Estimated by a model fitted to DFT

Within ML-predicted HSE06, the As_O-Ta_Hf complex in polar orthorhombic HfO2 is found to have a pair binding energy (As_O(-1) + Ta_Hf(-1) → As_O–Ta_Hf(-2)) of 0.7 eV.